Estimated by a model fitted to DFT

Within ML-estimated HSE06, a nearest-neighbor pair of a Na atom occupying a Zr site and As replacing a Zr atom in monoclinic ZrO2 is found to have a pair binding energy (As_Zr(+1) + Na_Zr(-1) + h⁺ → As_Zr–Na_Zr(+1)) of 1.21 eV. A nearest-neighbor pair of a V_O vacancy and an As atom occupying a Hf site in monoclinic HfO2 was studied in ML-estimated HSE06, where its energy released by the reaction As_Hf(-3) + v_O(-1) → As_Hf–v_O(-4) equals 1.86 eV. Within estimated HSE06, Cl on C's site next to interstitial N in 4H-SiC (space group P63mc) is found to have a binding energy of the complex formed via Cl_C(+2) + N_i(0) → Cl_C–N_i(+2) of 2 eV. Substitutional As on the N sublattice next to interstitial Cr in wurtzite AlN was studied in ML-predicted HSE06, where its binding energy, neutral complex from neutral partners equals 0.54 eV. Within ML-HSE06, Re replacing a Si atom next to an extra, interstitial C atom in quartz (SiO2) (space group P3221) (remark: shallow levels aren't counted) is found to have a ε(0/-1) above the valence band maximum of 5.06 eV. Within ML-predicted HSE06, P occupying one Si site next to an interstitial Co atom in c-Si is found to have an energy lowering upon pairing, P_Si(+1) + Co_i(0) + e⁻ → P_Si–Co_i(0) of 0.24 eV. Within ML-HSE06, Cl at an interstitial site adjacent to Sc occupying one Al site in α-Al2O3 is found to have a binding energy for Sc_Al(0) + Cl_i(+1) → Sc_Al–Cl_i(+1) of 0.55 eV.